Estimates, from a fitted model

For each compound: ML-estimated Debye temperature [K]; ML-estimated highest zone-centre phonon frequency [wavenumbers]; ML-estimated bulk modulus B [gigapascals]
HoOs2: 270 260 225
V4Ga20Te: 290 300 82
DyMgIn: 290 220 59
Ti1.2Fe0.8O3: 550 710 157
Lu2Os2O7 (space group Fd-3m): 390 730 206
P0.95Zr0.05: 370 530 33.5
PrNiAs (space group I4_1md, No. 109): 280 240 100
PPt: 270 450 186